ML-r2SCAN and r2SCAN+rVV10 gives Cs4 K2 S6 Se3 (Cmc21) a birefringence δ of 0.300. ML-DFT-HSE06 gives C16H15N3O4 (P-1) a birefringence δ of 0.382. ML-HSE06, on the structure from r2SCAN+U, of the electrons alone, at long wavelengths predicts that Li3Fe2O5 (C2/c) has a birefringence δ of 0.505. ML-DFT-HSE06 predicts that the calcium iron strontium fluoride CaFeSrF6 (C2) has a birefringence δ of 0.009. ML-DFT-HSE06 predicts that Cd3 Cs2 Lu2 S10 Y2 (C2/c) has a birefringence δ of 0.125. ML-DFT-HSE06 gives B6 O12 U1 (Pc) a birefringence δ of 0.082. ML-r2SCANh, of the electrons alone, at long wavelengths gives Ge1 Mg1 O6 Tb2 (I-43m) a birefringence δ of 0.015. ML-DFT-HSE06 gives La(CN2)I (P21/m) a birefringence δ of 0.316.